ML estimates for possibly hypothetical materials.

Formula; Space group; System; Method; Remark; Result
CaDy2Te4; C2/m; Te vacancy, in the growth that favours it most; ML-r2SCAN+rVV10 with HSE06 band edges; further charges may be stable; formation energy with the Fermi level at midgap 1.31 eV
monoclinic In1 Nb1 O4; No. 13; H_i, at the defect's most favorable μ limit; ML-r2SCAN with HSE06 band edges; further charges may be stable; formation energy with the Fermi level at midgap -0.08 eV
cubic Mg1 Te1; No. 216; Co_Mg; an ML model of the study of a defect (r2SCAN+rVV10, against HSE06's band edges); further charges may be stable; E_form (mid-gap Fermi level, growth conditions favoring the defect) 0.71 eV
Mg2C; Fm-3m; interstitial Pd; an ML model of the study of a defect (r2SCAN, against HSE06's band edges); further charges may be stable; E_form (mid-gap Fermi level, growth conditions favoring the defect) 4.92 eV
tetragonal In2 P4 Sn1 Zn1; No. 121; Al_Zn, at the defect's most favorable μ limit; ML-r2SCAN with HSE06 band edges; further charges may be stable; formation energy with the Fermi level at midgap 0.00 eV
orthorhombic Cu1 Hg2 In1 S4; No. 31; Mg_Cu, at the defect's most favorable μ limit; ML-r2SCAN with HSE06 band edges; further charges may be stable; formation energy with the Fermi level at midgap -0.18 eV
orthorhombic S3 Sc2; No. 70; Mg_Sc; an ML model of the study of a defect (r2SCAN, against HSE06's band edges); further charges may be stable; E_form (mid-gap Fermi level, growth conditions favoring the defect) 0.50 eV
tetragonal Ag1 Ga1 Mg2 Te4; No. 121; Au_Ga; an ML model of the study of a defect (r2SCAN+rVV10, against HSE06's band edges); further charges may be stable; E_form (mid-gap Fermi level, growth conditions favoring the defect) 1.16 eV